{"formula": "Mg6NiO8", "sg": "Fm-3m", "case": "(110) surface, from the bulk band edges", "xc": "ML-r2SCAN+U", "VBM depth below vacuum [eV]": 6.18}
{"formula": "tetragonal Ag6 Be3 K2 Se14 Si3", "sg": "No. 121", "xc": "ML-r2SCAN+rVV10", "isotopically pure average lattice thermal conductivity at 300 K (r2SCAN, BTE) [W m⁻¹ K⁻¹]": 0.44}
{"formula": "Sr5Al6Ag19Ru", "sg": "Cmmm", "xc": "ML-DFT (r2SCAN)", "plasma energy ħω_p [eV]": 3.58}
{"formula": "C", "sg": "P63/mmc", "case": "dilute Se solute on C's site", "xc": "ML-r2SCAN+rVV10", "enthalpy of solution from the pure element [eV]": 3.70}
{"formula": "tetragonal Ba4 Hf1 P4", "sg": "No. 137", "case": "T = 300 K", "xc": "ML-r2SCAN+rVV10", "isotopically pure κ_ph [W m⁻¹ K⁻¹]": 1.67}
{"formula": "hexagonal Co6 Hf1 P4", "sg": "No. 187", "xc": "ML-DFT (r2SCAN)", "estimated bandgap [eV]": 0.00}
{"formula": "BaSn0.25Ti0.75O3/SrSnO3 on K0.5Na0.5TaO3(001)", "xc": "an ML model of a dielectric-dependent hybrid with spin–orbit coupling", "remark": "this method failed a lab check", "valence band offset (first layer relative to the second layer) [eV]": 0.69}
{"formula": "AlxGa1−xAs (x = 0.375)/InxAl1−xP (x = 0.5625) heterojunction on a (001) GaAs substrate", "xc": "ML-HSE06 with spin–orbit coupling", "remark": "this method failed a lab check", "conduction band offset (second layer relative to the first layer) [eV]": -0.12}
{"formula": "TiTe2/WSi2N4 monolayer junction", "xc": "ML-r2SCAN+rVV10 with HSE06 band edges", "remark": "this method failed a lab check", "n-type barrier height [eV]": 2.00}
{"formula": "Ca2InMoO6", "sg": "C2/m", "xc": "ML-r2SCAN+U", "bulk elastic modulus [GPa]": 162}
{"formula": "rhombohedral B1 C6 Ge4 N1 Si4", "sg": "No. 148", "xc": "ML-DFT (r2SCAN)", "rigidity modulus [GPa]": 119}
{"formula": "InSb3S6", "sg": "P21/m", "xc": "ML-r2SCAN+rVV10", "remark": "without LO-TO splitting", "highest Γ-point phonon frequency [1/cm]": 347}
{"formula": "Mn in Pt at 750 K", "xc": "ML-DFT (r2SCAN)", "ΔG_seg at grain boundaries [eV]": 0.09}
{"formula": "Sr(111) on LiYF4(112) (scheelite structure)", "xc": "ML-r2SCAN+rVV10", "remark": "this method failed a lab check", "work of separation [J/m²]": 0.52}
{"formula": "a-Zr50Al21B29", "xc": "ML-DFT (r2SCAN)", "remark": "a learned potential made the glass", "energy of formation from the elements [eV/atom]": -0.35}
{"formula": "GdB6/Ga2AsP(110) Schottky contact", "xc": "ML-r2SCAN with HSE06 band edges", "remark": "this method failed a lab check; 4f levels left out", "n-type barrier height [eV]": 0.81}
{"formula": "melt-quenched amorphous (P2O5)0.72(Ga2O3)0.18(Nb2O5)0.1", "xc": "ML-DFT (r2SCAN)", "remark": "a learned potential made the glass", "zero-frequency dielectric constant": 6.42}
{"formula": "orthorhombic MnSiN2 (manganese silicon nitride)", "sg": "No. 33", "case": "vacancy on the Mn sublattice", "xc": "ML-hybrid DFT (HSE06)", "remark": "further charges may be stable", "(-1/0) defect level above the top of the valence band [eV]": 1.03}
{"formula": "P41212 TeO2(110) on R-3m KLaO2(0001)", "xc": "ML-r2SCAN+rVV10 with HSE06 band edges", "valence band offset (film relative to the substrate) [eV]": -0.64}
{"formula": "tetragonal Cd2 Fe1 Mg1 O3 P1", "sg": "No. 129", "case": "pair of Mg_Cd and Cd_Mg antisite defects, charge: 0", "xc": "ML-DFT (r2SCAN)", "defect formation energy E_form of a closely spaced antisite pair [eV]": 0.84}
{"formula": "AgTaO3/BiAlO3 heterojunction on a (001) PbHfO3 substrate", "xc": "an ML model of a dielectric-dependent hybrid with spin–orbit coupling", "remark": "this method failed a lab check", "conduction band offset (second layer relative to the first layer) [eV]": -0.63}
{"formula": "melt-quenched amorphous Si0.71Al0.24B0.05O0.724N0.754", "xc": "ML-r2SCAN with HSE06's shift", "remark": "a learned potential made the glass; this method failed a lab check", "estimated Tauc bandgap E_g [eV]": 5.14}
{"formula": "Mn8Fe12Sn5C15", "sg": "R3m", "case": "(11-20) surface", "xc": "ML-r2SCAN+rVV10", "surface energy γ [J/m²]": 1.91}
{"formula": "Rb3Na2IrO6", "sg": "C2/m", "xc": "ML-r2SCAN+rVV10", "estimated bandgap [eV]": 0.00}